All results below come from a machine-learned surrogate that estimates what the named method would give; none is a calculation or measurement. Some random noise has been added.

Going by estimated r2SCAN+rVV10, the work of separation for the Ru(0001)/Al2SiO5(001) (andalusite structure) interface with 12.3 F atoms per square nanometre (remark: this method failed a lab check: a work of adhesion's change between two substrates) should be 1.12 J/m².
Here the segregation energy (energy change on moving the dopant from inside the semiconductor to its most stable interface site) for a single H interstitial at an interface site in the YGa6/Si(001) stack (remark: an idealized interface) is given by estimated r2SCAN as -0.8 eV.
The entry for Sb on the O sublattice paired with the Si_Y substitutional defect at nearest-neighbour distance in Y2O3 records the estimated HSE06 defect-pair binding energy (all species neutral, positive for attraction) as 4.32 eV.
In the case of the Ge-on-Si substitution at the interface of Si(001) with an overlayer of Hf3Si2 (U3Si2 type) (remark: an idealized interface), the interfacial segregation energy (energy at the preferred interface site, taking the semiconductor interior as zero) from estimated r2SCAN is about -0.1 eV.
Our estimated HSE06 estimate of the binding energy (energy released when two neutral defects form a neutral pair) for one Ag atom in place of a host Mo atom and interstitial Au in adjacent positions in the MoS2 (P63/mmc) lattice is 1.35 eV.
The estimated r2SCAN+rVV10 film-substrate work of separation (including relaxation, with the impurity remaining on the surface where it is more stable) for Pb(111)/HfGeO4(112) (scheelite structure) with Cl impurities at 3.9e14 cm⁻² between film and substrate (remark: this method failed a lab check: a work of adhesion's change between two substrates) is about 1.3 J/m2.
For Sb(0001) on ZrO2-ended BaZrO3(001) (cubic perovskite structure) with 5.3 Cl atoms per square nanometre between them (remark: this method failed a lab check: a work of adhesion's change between two substrates), the estimated r2SCAN+rVV10 impurity-modified work of separation is 0.46 J/m².
The estimated r2SCAN data give the segregation energy (final minus initial energy as the dopant leaves the semiconductor interior for the best interface site) for the Sn_Si substitutional defect where amorphous SiO1.22N0.52 meets Si(001) (remark: an idealized interface; a learned potential made the glass) as -0.2 eV.
Note that the estimated HSE06 pair binding energy (energy of the isolated neutral defects minus that of the neutral pair) for O substituting for Si in the first coordination shell of the Cl interstitial in silicon is about 3.3 eV.
The estimated r2SCAN result for the solute segregation energy (energy with the dopant at its preferred interface site less that with it in the semiconductor) of interstitial Na at the interface of amorphous Zr0.9Al0.1O1.95 on Si(001) (remark: an idealized interface; a learned potential made the glass) is about -2.7 eV.
The relaxed work of separation (impurity left on the energetically preferred surface) obtained with estimated r2SCAN+rVV10 for the NiAl(110)/TaN(110) (rock salt structure) interface with O impurities at 8.6e14 cm⁻² (remark: this method has passed no lab check, and failed one on pairs that react) is 0.39 J/m².
As for substitutional Se on the Ge site next to Al at a site normally held by Ge in SiGe (F-43m) (remark: all defects neutral), the pairwise binding energy with estimated HSE06 comes out at 1.21 eV.
Here the best-site segregation energy (interface minus semiconductor interior) for an extra Cu atom between lattice sites located at the Si(001)/NbIr boundary (remark: an idealized interface) is given by estimated r2SCAN as -0.9 eV.
System: a single Mg atom replacing Zr immediately neighbouring Bi occupying one O site in monoclinic ZrO2; functional: estimated HSE06; binding energy (drop in energy from two distant neutral defects to one neutral pair): about 3.84 eV.
If you need the segregation energy (minimum dopant energy over interface sites minus its energy within the semiconductor) for the Ti_i defect at the buried interface of Sc3Si5-covered Si(001) (remark: an idealized interface), estimated r2SCAN gives -1.2 eV.
Estimated HSE06 pairwise binding energy for a defect pair in Si (Fd-3m) with a single B interstitial next to a single Ni atom replacing Si (remark: all defects neutral): 4.0 eV.
The entry for Ge occupying one Si site where Nb3Rh meets Si(110) (remark: an idealized interface) records the estimated r2SCAN dopant segregation energy (best interface site relative to the semiconductor interior, negative if the interface is preferred) as about -0.1 eV.
For the interfacial dopant segregation energy of an extra Cu atom between lattice sites at the Au2Ga/Si(001) interface (remark: an idealized interface), estimated r2SCAN yields about -0.7 eV.
